# Approximate values from a learned model for real and hypothetical materials

Compound, Symmetry, Case, Theory, Remark, Result
rhombohedral Ti3Fe9Ni4Ge4, R3m, -, ML-r2SCAN, -, cohesion energy 4.7 eV per atom
V(110)/Ta3N5(110) (pseudobrookite structure) interface, -, -, ML-r2SCAN+rVV10, this method failed a lab check, Wad (capped at 2γ_metal) 3.4 J m⁻²
Au2BiF8, C2/m, -, ML-r2SCAN+rVV10, -, wavelength at the reflectance minimum 547 nm
"iron-tantalum-boron metallic glass (79 at.% Fe, 14 at.% Ta and 7 at.% B)", -, -, ML-r2SCAN, a learned potential made the glass, average distance between bonded atoms 2.60 angstrom
orthorhombic Zr6Cu5Ga, Immm, -, ML-r2SCAN, -, ε1 at 633 nm -1
monoclinic NaFeB4O6F3, P2_1/c, -, ML-r2SCAN+U, -, c-axis hole effective mass 24 m₀
cubic La6B2SbP, Pm-3m, -, ML-r2SCAN, -, solar absorptivity of the opaque material 51 %
ZrGe3, I4/mmm, -, ML-r2SCAN, -, elastic constant C13 58 GPa
cubic GdIn2, Fd-3m, -, ML-r2SCAN, -, N(EF) 0.48 per eV per atom
tetragonal AgAl3As2Te2, P-4m2, -, ML-r2SCAN, -, effective LO phonon energy ħω_LO 35 meV
LiPGe3Te5, P63/m, -, ML-HSE06, -, predicted band gap including spin-orbit coupling 0.6 eV
rhombohedral Sr2Mg7, R-3m, -, ML-r2SCAN, -, reflectivity at the dip wavelength 68 %
PtSe2(0001)/Mg2SiO4(100) interface, -, -, ML-r2SCAN+rVV10, -, shortest nearest-neighbor distance across the interface 2.7 angstrom
monoclinic Ba3Mg3Ag6Te4S2F6, C2/m, -, ML-r2SCAN, -, predicted direct-gap volume deformation potential aV -2.4 eV
orthorhombic disilicon dinitride oxide, Cmc2_1, C_N, "ML-r2SCAN, against HSE06's band edges", -, energy separation between the deepest defect level and the nearest band edge 2.5 eV
Bi8Ir7SiO32, P1, -, ML-r2SCAN, -, DOS at EF 0.22 per eV per atom